Neural-network predictions for materials that may not exist

Cu7 O48 Sc1 Y24 (P1, No. 1)
functional: ML-r²SCAN+U
incompressibility: 150 GPa

Ba21 Mg6 O26 (I4/mmm, No. 139)
functional: ML-r²SCAN, from the Fermi surface
average plasma frequency: 1.05 eV

C14 I3 Mg1 O14 Re4(010) surface (P1̄, No. 2)
functional: ML-r²SCAN+rVV10
ionization potential: 6.03 eV

Ni1 O9 Sb2 Sr3(0001) surface (P6₃/mmc, No. 194), from the bulk band edges
functional: ML-r²SCAN+U
ionization potential: 5.26 eV